Ba₂As₇F [P2₁/m], (401) face
functional: ML-DFT (r2SCAN)
γ_surf: 0.29 J/m²

Ga₁₆RuSn₇O₃₂ [Cm], (010) face
functional: ML-DFT (r2SCAN)
γ_surf: 0.84 J/m²